Estimates, from a fitted model

# ML-estimated formation enthalpy [eV/at.]; ML-estimated Debye characteristic temperature [kelvin]; ML-estimated bulk modulus B [GPa]
NaBrO2F2, -1.1 253 22
FeCuSiS2O8, -1.7 440 63
HfIn3, -0.23 258 80
AgMnO2, -1.4 319 120
InGeSe3, -0.50 188 38
LuMo2, -0.03 274 160
Sm2C2O7, -2.8 422 110
Cd3Pd, -0.30 210 90
PrGaFe4, -0.17 325 100
GeRu2, -0.12 360 240
ZnCrO2, -1.9 470 140
Zr2Zn, -0.22 309 100
Ca2TaN3, -1.4 392 100
Ba3Mo3N, -0.18 158 39
AgIO2F2, -0.9 162 27
Cs2GeTe3, -0.80 109 12
KCsH2, -0.29 192 11
Tl2Ag2Si3S8, -0.63 196 27
Cs2NaLaI6, -1.7 108 12
Ta2P, -0.76 351 230
LiZn2O2, -1.7 471 110
Sn3H5C2Cl15, -0.75 152 10
GdAl13, -0.17 429 78
Ni2ZrO4 (space group Pbam), -2.3 542 180
Hf2C, -0.8 321 160
Rb2H2Ir2O5, -1.2 251 57
K2Zr3O7, -3.4 501 120
Nd2Pd(SeO3)4, -1.8 271 43
ErH3, -0.62 424 90
Ta4Fe2Co2O15, -2.5 463 200
KFe3Se5, -0.58 177 20
SnBrCl (space group Pnma), -1.0 150 23